Surrogate-model predictions for possibly hypothetical materials:

crystal & space group & theory & static relative permittivity \\
\hline
CuNb$_2$O$_{10}$ScSr$_2$ & P2/c, #13 & ML-r2SCAN meta-GGA & 35.8 \\
Li$_2$O$_{15}$Si$_3$SnTa$_6$ & P2$_1$/c, #14 & ML-r2SCAN meta-GGA & 15.7 \\
MnO$_6$Sc$_2$V & P2$_1$/c, #14 & ML-r2SCAN+U and HSE06 & 31.2 \\
CsSrBr3 & Pnma & ML-r2SCAN and r2SCAN+rVV10 & 6.53 \\
Ba$_8$O$_4$S$_3$Te & P$\bar{1}$, #2 & ML-HSEsol & 19.5 \\
As$_2$K$_2$MnO$_7$ & P$\bar{4}$2$_1$m, #113 & ML-r2SCAN+U, with HSE06's ε∞ & 7.0 \\
Ag2B2Se3S & C2 & ML-r2SCAN meta-GGA & 10.2 \\
O$_6$SZn$_7$ & R3, #146 & ML-r2SCANh & 8.7 \\
AsBa$_2$MgP & Cmc2$_1$, #36 & ML-r2SCAN and r2SCAN+rVV10 & 15.8 \\
O$_8$Sn$_3$Ti & P$\bar{4}$3m, #215 & ML-GGA-PBEsol & 19.9 \\
Al$_2$TiO$_5$ (dialuminium titanium pentaoxide) & Cmcm, #63 & ML-r2SCAN meta-GGA & 16.0 \\
Ba$_3$Hf$_2$O$_7$ & R$\bar{3}$m, #166 & ML-r2SCANh & 30.1 \\
C4H8Li2O8 & P-1 & ML-r2SCAN+U, with HSE06's ε∞ & 4.15 \\
K$_2$TeO$_3$ (potassium tellurate(IV)) & P$\bar{3}$, #147 & ML-r2SCANh & 6.7 \\
Bi$_4$O$_3$S$_3$ & Fdd2, #43 & ML-r2SCAN, with HSE06's ε∞ & 92 \\
HfO$_8$SrV$_2$ & P1, #1 & ML-r2SCAN meta-GGA & 13.6 \\